# Learned estimates of DFT results for materials that may not exist (not first-principles results)

Crystal & Symmetry & System & Functional & κ$_{L}$ along c [W m⁻¹ K⁻¹] \\
\hline
CsZnBP2O8 & P-1 & at 300 K & ML-r2SCAN & 1.10 \\
Y2MnMgO6 & P21/c & at 300 K & ML-r²SCAN+U & 7.4 \\
In$_{2}$SnS & I$\bar{4}$2d & at 300 K & ML-r²SCAN+rVV10 & 4.3 \\
X1 phase yttrium orthosilicate & - & at 300 K & ML-r2SCAN & 2.95 \\
Sr3Al2N4 & Pnna & at 300 K & ML-r2SCAN & 3.06 \\
Sr3TaP3O & Pnma & at 300 K & ML-r²SCAN+rVV10 & 3.6 \\
Mg$_{2}$MnAs$_{2}$S$_{8}$ & C2/c & at 300 K & ML-r²SCAN+U & 1.56 \\
NdTeF & P4/nmm & at 300 K & ML-r2SCAN & 2.69 \\